| Crystal | Symmetry | System | Theory | Remark | Result |
|---|---|---|---|---|---|
| orthorhombic CuMnSe4Zr | Imma | - | ML-DFT (r2SCAN) | - | formation energy -1.00 eV/atom |
| orthorhombic AsHgNa | Pbcn | neutral vacant Hg site (VHg), mercury-rich environment | ML-DFT (r2SCAN) | - | formation energy 1.20 eV |
| orthorhombic Ge2PdRu | Amm2 | - | ML-DFT-PBEsol | - | phonon-limited resistivity at 300 K 29.0 μΩ cm |
| hexagonal Be6SiTi4Zr | P-6m2 | - | ML-DFT (r2SCAN) | - | phonon-limited resistivity at 300 K 45.0 μΩ cm |
| junction between β-(Al0.125Ga0.875)2O3 and β-Al1.25In0.25Ga0.5O3 (substrate: β-Al0.5Ga1.5O3(−201)) | - | - | an ML model of a dielectric-dependent hybrid + spin-orbit coupling | this method failed a lab check | hole barrier from the first layer into the second 0.06 eV |
| NbCr2 on H-terminated diamond(110) | - | - | ML-r²SCAN with HSE06 band edges | this method failed a lab check | electron barrier 4.51 eV |
| monoclinic CrHfO6Sr2 | P2/c | (111) facet, from the bulk band edges | ML-r²SCAN+U | - | ionization energy 5.78 eV |
| film of a-Al2Sr2O5 on InAs | - | - | ML-r²SCAN with hybrid band edges | a learned potential made the glass; this method failed a lab check | electron barrier 3.29 eV |
| Ta2NO7 | C2/m | (110) surface, from the bulk band edges | ML-r²SCAN+U | - | ionization energy 7.55 eV |
| La3Se4/H-terminated diamond(110) interface | - | - | ML-r²SCAN with HSE06 band edges | this method failed a lab check | electron barrier 4.55 eV |
| tetragonal ordered SrYSi0.5Sn0.5C3 | P4/mmm | - | ML-DFT (r2SCAN) | - | phonon-limited resistivity at 300 K 37.5 μΩ cm |
| monoclinic Ba2F2O2 | C2/m | - | ML-evGW0 | - | predicted band gap 6.83 eV |